- O10H8Cu2N8 (P2_1/c): ML-r2SCAN+rVV10 E_form -0.45 eV per atom
- junction between AlAs0.0625Sb0.9375 and Al0.4375Ga0.5625As0.5Sb0.5, pseudomorphic on InP0.8125Sb0.1875(001): ML-HSE06+SOC (remark: this method failed a lab check) hole barrier from AlAs0.0625Sb0.9375 into Al0.4375Ga0.5625As0.5Sb0.5 0.02 eV
- amorphous indium zinc tungsten oxide (In0.79Zn0.17W0.04O1.475): ML-r²SCAN (remark: a learned potential made the glass) εs 16.6
- La3Ge (Pnma), (010) face: ML-r²SCAN work function 2.66 eV
- CuGaSn2O6 (P1): ML-r2SCAN+rVV10 E_form -1.68 eV per atom
- HoPtZn (P-62m): ML-r²SCAN intraband plasma frequency 3.88 eV
- AlGaN2(100) (Pmc2_1) [wurtzite (11-20)]/InAs(100) (F-43m) interface: ML-r2SCAN+rVV10 (remark: this method failed a lab check) work of separation W_sep 1.24 J/m²
- fcc Ga, single aluminum impurity atom: ML-r²SCAN heat of solution ΔH_sol from the pure element 0.20 eV